Machine-learning estimates for possibly hypothetical materials (not first-principles results).

| Formula | Functional | Remark | n-type Schottky barrier [eV] |
|---|---|---|---|
| Ba3Nb2O8(0001) (R-3m) covered by ScSi(010) (Cmcm) | ML-r2SCAN+rVV10 with HSE06 band edges | this method failed a lab check | 0.59 |
| CdS(110) (F-43m) covered by Co2Si(100) (Pnma) | ML-r2SCAN+rVV10 with HSE06 band edges | this method failed a lab check | 0.18 |